Estimated by a model fitted to DFT

ML-predicted r2SCAN+rVV10 predicts that P6/mmm ScB2(11-20) on Pnma LaAsTe(001) (remark: this method failed a lab check: work of separation) has a separation work of 1.51 J/m2.